Task: estimate the ML-r2SCAN+rVV10 result for I41/amd BaCu2O2(001) on Fm-3m ZrO2(110) (remark: this method failed a lab check).
Answer: work of separation (WoS) 1.72 J/m²

Task: estimate the ML-r2SCAN result for a (101) slab of CaIn (space group Pnma).
Answer: work function Φ 2.96 eV

Task: estimate the ML-r2SCAN+rVV10 result for Cmc21 WP2(111) on I41/amd YVO4(100) (remark: this method failed a lab check).
Answer: work of separation (WoS) 0.92 J/m²

Q: What does ML-r2SCAN give for Zr3Ir on Si(110)?
A: The interfacial energy is -0.37 J/m².

Q: What does ML-r2SCAN give for Pr4N2Te3 (space group Pc)?
A: The incompressibility is 51.4 GPa.

Q: What does ML-r2SCAN+rVV10 with HSE06 band edges give for cubic MgRh2O4 (100)/SiO2 (100) (P41212)?
A: The barrier height for holes going from MgRh2O4 to SiO2 is 2.46 eV.

Q: What does ML-DD-RSH-CAM give for a Pd atom occupying a S lattice site in platinum disulfide (space group P-3m1) (remark: further charges may be stable)?
A: The (+/0) level relative to the valence band maximum is 0.15 eV.

Q: What does ML-r2SCAN+rVV10 give for amorphous Al71La29 oxynitride with 20% N (remark: a learned potential made the glass)?
A: The E_form is -2.96 eV atom⁻¹.

Task: estimate the ML-r2SCAN+rVV10 result for Tl(0001) on SnO2(101) (rutile structure) (remark: this method failed a lab check).
Answer: interfacial cleavage energy 1.12 J/m²

Task: estimate the ML-r2SCAN result for a (101) slab of ScCuMn (space group Pnma).
Answer: surface energy 1.59 J/m²

Task: estimate the ML-HSE06 + SOC result for an InxGa1−xAs (x = 0.8125)/Al0.5625Ga0.4375As0.375Sb0.625 heterostructure grown on AlAs0.25Sb0.75(110) (remark: this method failed a lab check).
Answer: barrier height for electrons going from In0.8125Ga0.1875As to Al0.5625Ga0.4375As0.375Sb0.625 1.11 eV

Task: estimate the ML-HSE06 result for the (011) surface of C7H6CuW2N4O7 (space group P-1) (from the bulk band edges).
Answer: ionisation energy 8.03 eV

Q: What does ML-r2SCAN give for CdInF5 (space group C2/c)?
A: The high-frequency dielectric constant ε∞ (r2SCAN) is 2.30.

Task: estimate the ML-r2SCAN+rVV10 with HSE06 band edges result for monolayer TiS3 on Rh(111) (remark: this method failed a lab check).
Answer: ΦBn 0.21 eV

Task: estimate the ML-HSE06, on the structure from r2SCAN result for CaZnTi2O6 (space group C2/c).
Answer: electronic dielectric constant 3.63

Q: What does ML-r2SCAN with hybrid band edges give for the a-P0.8Ta0.2O2.5/WS2 monolayer interface (remark: a learned potential made the glass; this method failed a lab check)?
A: The conduction band discontinuity (P0.8Ta0.2O2.5 relative to WS2) is 1.32 eV.